Approximate values from a learned model for known or invented materials.

Within ML-r²SCAN, PbCa2Cs3F9 (P-3m1, no. 164) is found to have an electron band mass of 1.5 mₑ.

Cu2TiO3(SeO3) (P-1) was studied in ML-r2SCAN+rVV10, where its electron band mass equals 5 mₑ.

Within ML-r2SCAN+rVV10, C8H7IO2Ru (P-1, no. 2) is found to have an electron band mass of 5 mₑ.

RbPt4P6 (C2/c) was studied in ML-r²SCAN, where its electron band mass equals 0.4 mₑ.

ZrLi3RbI3Cl6 (P1, no. 1) was studied in ML-r2SCAN+rVV10, where its electron band mass equals 8 mₑ.

Within ML-r²SCAN, BiDy3K4Se8 (R-3m, no. 166) is found to have an electron band mass of 0.6 mₑ.

Within ML-r²SCAN, Pb17BiTi6O36 (Cm) is found to have an electron band mass of 4 mₑ.

Within ML-r2SCAN+U, Fr2RbMoF6 (I4/mmm) is found to have an electron band mass of 0.5 mₑ.

Ba3La6Zn2MoO16 (P1) was studied in ML-r²SCAN, where its electron band mass equals 10 mₑ.

ZnK2SiTe4 (I-42m, no. 121) was studied in ML-r2SCAN+rVV10, where its electron band mass equals 0.3 mₑ.

LiVMoO6 (C2/m) was studied in ML-r2SCAN+rVV10, where its electron band mass equals 5 mₑ.

PtFeCl6 (C2/c, no. 15) was studied in ML-r2SCAN+rVV10, where its electron band mass equals 5 mₑ.